Estimates, from a fitted model

Each compound, then its ML-estimated highest phonon frequency [meV]
Co0.96Cu0.04H14P6N2O4 is 332
AlNiB14 is 137
SrMo0.4Rh0.6O3 is 96.3
Ba0.08Sr1.92Fe0.97Te0.89O6 is 94.1
Ti0.05Fe0.95F2 is 65.6
Na1.16In1.18Sb0.627P0.033O4 (Pnma, orthorhombic) is 96.7
Ce3V3Ni3Pb2Se11 is 33.1
NaScCr2O8 is 118
Rb3SbS8 is 55.5
TaS0.89Co0.02As0.98 is 48.7
Sn3GeO8 is 102
Sm2MnO4 is 74.2
Na6PbSe4 is 24.6
RbCuRhN2 is 96.9
LaEu2Re2H21 is 259
Rb2TiF6 is 78.9
Mn0.97Fe0.03O2.16Li0.32 (I4/m, tetragonal) is 90.5
Ag0.94Cu0.06I is 17.3
CCoH2KO5 is 342
Fe0.68Ir1.32O3 is 86.0
Ag0.61Sn0.39 is 19.6
ZnRe3SiAs9 is 50.9
BaO1.8S0.2 is 115
LaInSi2O7 is 129